| Compound | Symmetry | Case | Functional | Remark | Result |
|---|---|---|---|---|---|
| KTaO3/Sr0.5Pb0.5Hf0.25Ti0.75O3 heterostructure on KTaO3(001) | - | - | an ML model of a dielectric-dependent hybrid+SOC | this method failed a lab check | hole barrier from the first layer into the second -0.99 eV |
| tetragonal ZnAg4Pd5 | No. 123 | - | ML-r²SCAN | - | shear modulus 42.6 GPa |
| amorphous Hf80Lu12Sr8 oxynitride with 50% N | - | - | ML-r2SCAN with HSE06's shift | a learned potential made the glass; this method failed a lab check | estimated Tauc gap 3.22 eV |
| tetragonal zinc tin arsenide (ZnSnAs2) | No. 122 | (101) face | an ML model of the study of adsorption in HSE06 (starting from r2SCAN+rVV10's structures) | - | adsorption energy of O by HSE06 0.99 eV |
| monoclinic zirconyl fluoride (ZrOF2) | No. 14 | - | ML-r²SCAN | - | hole mass 3.18 m_e |
| PbTa2S4 | Pmc21 | (010) surface | ML-r²SCAN | - | work function 3.51 eV |
| monoclinic Ag5Tc3Cu5Cd2Cl30 | No. 3 | - | ML-r2SCAN+rVV10 | - | formation energy -0.91 eV per atom |
| film of V2Ga5 on ZnS(110) | - | - | ML-r²SCAN | - | interface energy 1.08 J/m² |